Estimates, from a fitted model

Columns: ML-estimated band gap [eV]; ML-estimated formation enthalpy [eV/at.]; ML-estimated melting point [kelvins]
GdAl<sub>3</sub>B<sub>3.75</sub>Tb<sub>0.25</sub>O<sub>12</sub>: 7.0 -3.23 1641
Sr<sub>6</sub>Si<sub>16</sub>FeN<sub>26</sub>: 3.1 -1.37 2009
KY(Te<sub>2</sub>O<sub>5</sub>)<sub>2</sub>: 3.7 -1.75 1115
Cs<sub>2</sub>MnGeSe<sub>4</sub>: 2.1 -1.00 1049
FeCO<sub>2</sub>: 2.7 -1.17 1141
RbTb<sub>3</sub>S<sub>5</sub>: 2.4 -2.25 1872
Li2Dy3Hg9S12Cl5: 2.4 -1.07 1020
Cs<sub>2</sub>PdO<sub>2</sub>: 1.8 -1.20 1106
Bi<sub>2</sub>Te<sub>2.64</sub>S<sub>0.36</sub>: 0.23 -0.18 859
Sb<sub>3.79</sub>S<sub>2.8</sub>Te<sub>0.2</sub>: 0.9 -0.22 836
Sr<sub>9</sub>Li<sub>9</sub>Mn<sub>3</sub>Co<sub>2</sub>N<sub>15</sub>: 1.0 -0.75 1365
InCuSe<sub>1.53</sub>S<sub>0.47</sub>: 1.1 -0.53 1203
Ca<sub>3</sub>Gd<sub>2</sub>(PS<sub>4</sub>)<sub>4</sub>: 3.1 -1.31 1207
YbV2BiS8: 0.68 -0.95 1255
FeBaMo<sub>3</sub>O<sub>8</sub>: 0.9 -2.23 1580
Si0.8TePb0.2: 0.9 -0.19 869